Machine-learning estimates, not calculations

ML-hybrid DFT (HSE06) run on orthorhombic hafnia in #29, missing Hf atom neighboring I incorporated on the O sublattice (remark: shallow levels aren't counted) finished: (-/3-) transition level above the valence band = 2.53 eV
surrogate hybrid DFT (HSE06) run on monoclinic ZrO2 in P21/c, Ca on Zr's site next to O on Zr's site (remark: shallow levels aren't counted) finished: (2-/3-) triple acceptor level above the valence band = 3.65 eV
ML-estimated hybrid DFT (HSE06) run on cubic BAs in F-43m, Ti on B's site next to interstitial H (remark: shallow levels aren't counted) finished: (0/-) acceptor level above the valence band = 1.77 eV
estimated hybrid DFT (HSE06) run on wurtzite gallium nitride in #186, interstitial O atom neighboring Br incorporated on the N sublattice (remark: shallow levels aren't counted) finished: (2+/0) transition level above the valence band = 1.41 eV
surrogate hybrid DFT (HSE06) run on 2H-WS2 in P63/mmc, Ti on W's site next to a vacancy of S (remark: shallow levels aren't counted) finished: (-/2-) double acceptor level above the valence band = 0.74 eV
ML-estimated hybrid DFT (HSE06) run on α-quartz silica in #154, Se incorporated on the O sublattice neighboring P incorporated on the Si sublattice (remark: shallow levels aren't counted) finished: (2+/+) double donor level above the valence band = 0.11 eV
ML-predicted hybrid DFT (HSE06) run on diamond cubic silicon, substitutional Pd neighboring substitutional Ge (remark: shallow levels aren't counted) finished: (+/0) donor level above the valence band = 0.32 eV
ML-estimated hybrid DFT (HSE06) run on wurtzite aluminum nitride in #186, Ge incorporated on the Al sublattice neighboring Fe incorporated on the Al sublattice (remark: shallow levels aren't counted) finished: (0/2-) transition level above the valence band = 5.11 eV